Values estimated by a neural network for possibly hypothetical materials (not calculations).

[ML-DFT (r2SCAN)] (10-110) Mn4CuBiGa2 surface (space group R-3m): work function = 4.16 eV
[ML-r2SCAN+rVV10 with HSE06 band edges] Sr2MgBiSb (space group Cmc2_1), Ni-for-Sb substitution, at the chemical potential limit most favorable to the defect (remark: further charges may be stable): formation energy with Fermi level in mid gap = 2.15 eV
[ML-r2SCAN+rVV10] CdZnSnAs2Te (space group P3m1): shear modulus = 21.9 GPa
[ML-DFT (r2SCAN)] H21C19N7O9 (space group Cc): estimated band gap = 2.22 eV